Surrogate-model predictions

| formula | space group | system | functional | remark | result |
|---|---|---|---|---|---|
| ZnTe | - | +2 state of interstitial Ru atoms, zinc-blende | estimated r2SCAN | - | migration barrier 1.01 eV |
| alpha-quartz silicon dioxide | - | pair made of a Be-for-Si substitution and vanadium at an interstitial site | estimated HSE06 | - | binding energy of the complex (Be_Si (q = 0) + vanadium_i (q = +2) ⇌ (Be_Si–vanadium_i) (q = +2), positive = bound) 2.89 eV |
| 4H-SiC | P63mc | Sn_Si-Ti_Si pair | surrogate HSE06 | - | binding energy (Fermi level at the valence band's top) -0.01 eV |
| monoclinic ZrO2 | - | Ga at an O site paired with an extra, interstitial Cr atom | estimated HSE06 | shallow levels aren't counted | CBM-referenced depth of ε(+2/+1) 2.65 eV |
| rhombohedral LAO (LaAlO3) | R-3c, rhombohedral | interstitial vanadium diffusion, rhombohedral, q=+2 | ML-estimated r2SCAN | - | migration barrier 2.12 eV |
| wurtzite GaN | P63mc | As_N substitution paired with an extra, interstitial Cl atom | estimated HSE06 | shallow levels aren't counted | energy of the +1/0 transition above the valence band top 2.44 eV |
| 2H-MoS2 | - | Re on Mo's site next to Re on Mo's site | surrogate HSE06 | shallow levels aren't counted | +2/+1 level, VBM-referenced 0.43 eV |
| wurtzite AlN | P63mc | Sn on Al's site next to interstitial Mn | ML-HSE06 | shallow levels aren't counted | ε(0/-1) − E_V 4.39 eV |
| YOF | R-3m | interstitial Ca [+2], rhombohedral | ML-estimated r2SCAN | - | kinetic barrier to long-range diffusion 1.94 eV |
| Ge-I | - | first-neighbour pair formed by the H_i defect and substitutional Te on the Ge site | ML-predicted HSE06 | - | binding energy when E_F lies at mid-gap 1.16 eV |
| theta-Al2O3 | - | P_O-Y_Al complex | ML-predicted HSE06 | - | energy lowering upon pairing, P_O(+4) + Y_Al(+1) + h⁺ → P_O–Y_Al(+6) 1.07 eV |
| anatase TiO2 | - | complex of a Be atom occupying a Ti site and Cl at an O site | surrogate HSE06 | - | binding energy of the pair in charge state +1 2 eV |
| sinoite (Si2N2O) | - | complex of substitutional C on the Si sublattice and Ga in place of one Si atom | estimated HSE06 | - | binding energy of the -3 complex -0.78 eV |
| beta-Ga2O3 | C2/m | extra H atom between lattice sites in the first coordination shell of C at an interstitial site | estimated HSE06 | - | complex binding energy for total charge +1 0.78 eV |
| bulk 2H-WS2 | - | nearest-neighbour pair of substitutional La on the W site and the C-on-S substitution | surrogate HSE06 | shallow levels aren't counted | ε(-1/-2) referenced to the valence band edge 1.15 eV |
| HfO2 | Pca21 | W_i [+4], polar orthorhombic | surrogate r2SCAN | - | energy barrier for diffusion (excluding formation) 2.81 eV |